Estimates, from a fitted model

# ML-estimated cell parameter c [Angstrom]
CuPHO3 (R-3, #148): 10.09
Er5Sc3Ni16P12 (P-62m): 3.586
YbGa5O (P4/mmm, #123): 11.08
InCu5Ge (P4/mmm, #123): 8.32
ScNi2B2N (I4/mmm, #139): 9.79
Fe3SeS2 (P-3m1): 5.61
CrTe0.94Sb0.06 (P6_3/mmc, #194): 7.84
GaFeAg2S4 (I-42m, #121): 10.64
Sr3MnH12S2O17 (P-62c, #190): 10.03
PrRu2As2 (I4/mmm, #139): 10.04
Ta2P3O12 (R-3c): 14.40
AsTa4S8 (P6_3/mmc, #194): 13.54
Lu0.91Eu0.09H3O3 (P6_3/m, #176): 3.728
B0.3Sm0.7VO4 (I41/amd): 6.06
K2RbScAs2O8 (P-3m1): 9.91
DyOF (P4/nmm, #129): 10.45
GdLa2BrO4 (P4/mmm, #123): 10.31
Ni0.7Rh1.3P (P-62m, #189): 3.703
Y2FeCo4Ge2 (I4/mmm): 9.63
H6LaY (R-3m): 11.51
Ba4In4Si4Cu4Ga28Cl (I4/m, #87): 8.20
YbI2.7Br0.3 (R-3): 17.83
NdCu3(OH)6Cl3 (P-3m1, #164): 6.37
Nb2PCo3 (P6_3/mmc, #194): 6.08